Approximate values from a learned model

## amorphous Y2O3 on Ge7Sn
ML-r²SCAN with hybrid band edges results
remark: a learned potential made the glass; this method failed a lab check
ΔE_c (Y2O3 relative to Ge7Sn): 2.83 eV

## Bi(0001) on BeO(10−10) (wurtzite structure)
ML-r²SCAN+rVV10 with HSE06 band edges results
n-type barrier height: 5.29 eV

## GeSn (12.5% Sn)/GaAsP (56.25% P) interface (substrate: Si(001))
ML-HSE06 + SOC results
remark: this method failed a lab check
E_c(GaAs0.4375P0.5625) - E_c(Ge0.875Sn0.125): 0.29 eV

## RuTmP(001) slab (Pnma, No. 62)
ML-PBEsol results
electron work function: 2.79 eV

## amorphous Zr25Te75
ML-r²SCAN+rVV10 results
remark: a learned potential made the glass
E_form: -0.41 eV/atom

## Zn2Au2MgBa (P-3m1, No. 164)
ML-r2SCAN results
K_0: 61 GPa

## C8H7BrO2Ru (P-1), Sb on O's site
ML-r²SCAN with HSE06 band edges results
remark: further charges may be stable
ε(+/0) − E_v: 0.95 eV

## Se26H39F2N2O4Y (C2, No. 5)
ML-r²SCAN+rVV10 results
E_form: -0.44 eV/atom